Be15MoO16 [I-42m] by ML-DFT (r2SCAN) => mean linear thermal expansion at 300 K 5.2 ppm/K
HfZr2NbN [P4/mmm] by ML-DFT (r2SCAN) => energy of formation -0.78 eV per atom
HfSiSrOx glass (Hf:Si:Sr = 55:25:20) by ML-DFT (r2SCAN) (remark: a learned potential made the glass) => static dielectric constant 12.9
Nb2V6MoO18 [C2/m] by ML-r2SCAN+U, with HSE06's ε∞ => static permittivity 22.6
Cr(BF4)F2 [P2/c] by ML-r2SCAN+rVV10 => mean electron mass 9.8 electron masses
GaSb/In0.8125Al0.1875P0.625Sb0.375, pseudomorphic on In0.75Al0.25As(001) by ML-HSE06 + spin-orbit coupling (remark: this method failed a lab check) => electron barrier from the first layer into the second -0.35 eV
bilayer NiTe by ML-r2SCAN+rVV10 (remark: this method failed a lab check) => work of separation 0.607 J/m²
Rb2VOF5 [I4mm] by ML-DFT (r2SCAN) => predicted band gap 3.31 eV